# Neural-network predictions for real and hypothetical materials (not calculations)

Th5 W3(0001) surface (space group P63/mcm); ML-DFT (PBEsol); workfunction: 2.99 eV
C14H20Br3IN2(101) surface (space group C2/c); ML-r2SCAN+rVV10; γ_surf: 0.12 J/m²
In7 Ir8 S16 Y1 (space group R-3m); ML-r2SCANh; ε_s: 25.1
In1 Sb1 Si2(100) surface (space group Cc), from the bulk band edges; ML-r2SCAN+rVV10; VBM depth below vacuum: 4.72 eV
Be2SnO4 (space group Imma), at 300 K; ML-DFT (r2SCAN); monoisotopic lattice thermal conductivity: 23.8 W/(m K)
β-In0.5Ga1.5O3/β-Al1.25In0.25Ga0.5O3 on β-Al0.5Ga1.5O3(010); an ML model of a dielectric-dependent hybrid+SOC (remark: this method failed a lab check); ΔE_v (β-In0.5Ga1.5O3 relative to β-Al1.25In0.25Ga0.5O3): 0.21 eV
amorphous Si26.5Al10.8O49.5N13.2; ML-hybrid DFT (HSE06) (remark: a learned potential made the glass); estimated band gap E_g including band-tail states: 4.90 eV
LaAl4Zn5Te2As7 (space group P21212), temperature: 300; ML-DFT (r2SCAN); isotopically pure average lattice thermal conductivity at 300 K (r2SCAN, BTE): 3.7 W/(m K)
rubidium copper trichloride (space group Pnma), Cu_Rb center; ML-hybrid DFT (HSE06) (remark: further charges may be stable); (-/0) thermodynamic transition level above the valence band edge: 2.53 eV
Pd2 Ru2 U1 (space group I4/mmm); ML-DFT (PBEsol); rigidity modulus: 69 GPa
Cd1 In1 P1 S1 (space group R3m), Mn_In center; ML-hybrid DFT (HSE06) (remark: further charges may be stable); (-/0) thermodynamic transition level above the valence band edge: 0.44 eV
junction between indium arsenide and In0.875Ga0.125P0.4375Sb0.5625 grown on InP0.8125Sb0.1875(001); ML-HSE06+SOC (remark: this method failed a lab check); ΔE_v (InAs relative to In0.875Ga0.125P0.4375Sb0.5625): -0.40 eV
Pd1 Sb1 Ti1 (space group Pmmn); ML-DFT (PBEsol); electron-phonon resistivity at 300 K: 85 μΩ cm
amorphous gallium-arsenic-tellurium (16 at.% Ga, 19 at.% As and 65 at.% Te); ML-r2SCAN+D3 (remark: a learned potential made the glass); energy of formation: -0.04 eV/atom
dititanium nitride (111) (P42/mnm) on top of lithium oxide (111) (Fm-3m); ML-r2SCAN+rVV10 with HSE06 band edges (remark: this method failed a lab check); Schottky barrier to the conduction band: 2.68 eV
Al4 As4 Ge1 Si7 (space group P2); ML-DFT (r2SCAN); K_0: 82 GPa